Approximate values from a learned model

| crystal | space group | case | functional | result |
|---|---|---|---|---|
| AgGaSiTe4 | I-4 | at 300 K | ML-r2SCAN+rVV10 | anharmonic phonon linewidth as a percentage of phonon frequency (weighted by heat capacity) 1.37 |
| AlCuHg<sub>2</sub>Te<sub>4</sub> | I-4 | - | ML-r2SCAN meta-GGA | gap to the next-higher conduction band in the same spin channel 0.81 eV |
| Cu<sub>5</sub>In<sub>3</sub> | Cmmm | - | ML-r2SCAN meta-GGA | v<sub>t</sub> 1.82 km s⁻¹ |
| B<sub>4</sub>Os<sub>5</sub>Sc<sub>2</sub> | Pbam | - | ML-r2SCAN meta-GGA | elastic stiffness constant C<sub>66</sub> 171.6 GPa |
| Ca<sub>2</sub>CuGe<sub>4</sub>Nb | P4/mmm | - | ML-r2SCAN meta-GGA | v<sub>t</sub> 2.89 km s⁻¹ |
| CaEuK<sub>2</sub>Sb<sub>2</sub> | I-4 | - | ML-r2SCAN+rVV10 | energy separation to the next valence band of the same spin 0.000 eV |
| AuP | P-1 | - | ML-r2SCAN meta-GGA | F<sub>vib</sub>(298 K) -24 meV atom⁻¹ |
| C<sub>30</sub>H<sub>44</sub>Ti<sub>2</sub>O<sub>4</sub> | P-1 | - | ML-r2SCAN meta-GGA | r²SCAN energy gap without spin-orbit interaction 2.70 eV |